compound	symmetry	system	functional	remark	result
monoclinic barium aluminum bismuth oxide (Ba10Al3BiO22)	C2, monoclinic	temperature: 300	ML-r2SCAN+rVV10	-	lattice contribution to the thermal conductivity at 300 K (directional average, single isotope per element, r2SCAN + BTE) 0.92 W/m·K
orthorhombic Pt-Cd compound Pt5Cd3	Cmmm, orthorhombic	-	ML-r2SCAN+rVV10	-	formation enthalpy -0.32 eV per atom
tetragonal Na-Ir-Sn compound NaIrSn3	I4mm, tetragonal	-	ML-r2SCAN, quasi-harmonic to first order	-	r²SCAN orientation-averaged coefficient of linear thermal expansion at 300 K 14.6 ppm/°C
triclinic Zr2ScSiP2Se12Br	P-1, triclinic	-	ML-r2SCAN+rVV10	-	bulk modulus B 18.5 GPa
amorphous B1O0.91N0.39 on GaN	-	-	ML-r2SCAN with hybrid band edges	a learned potential made the glass; this method failed a lab check	conduction-band offset ΔEc (insulator minus the semiconductor) 4.26 eV
trigonal cesium gadolinium chromium oxide (CsGdCr2O8)	P-3m1, trigonal	-	ML-r2SCAN, with HSE06's ε∞	-	ε(0) 7.8
hexagonal Hf	P63/mmc, hexagonal	single platinum impurity atom	ML-r2SCAN	-	solution energy relative to the elemental solute -0.97 eV
monoclinic Sn2Be3C2N6	C2, monoclinic	-	ML-r2SCAN+rVV10	-	hole effective mass mh* 0.70 m_e
SiGe (12.5% Ge)/SiGe (59.375% Ge) heterostructure, (001) orientation, at the in-plane lattice constant of Si0.5Ge0.5	-	-	ML-HSE06 + SOC	this method failed a lab check	conduction band discontinuity ΔEc (positive if higher in the second layer) 0.42 eV
Co2(PO4)(OH)	Pm	-	ML-r2SCAN	-	electronic part of the relative permittivity at the r²SCAN level 3.36
rhombohedral Ho-Mg-Sc-Os compound Ho4MgSc3Os16	R3, rhombohedral	-	ML-r2SCAN	-	formation enthalpy -0.32 eV per atom
PbTiO3/BiGa0.25Sc0.75O3 on LSAT(001)	-	-	an ML model of a dielectric-dependent hybrid + SOC	this method failed a lab check	valence band discontinuity ΔEv (positive if higher in the first layer) 0.20 eV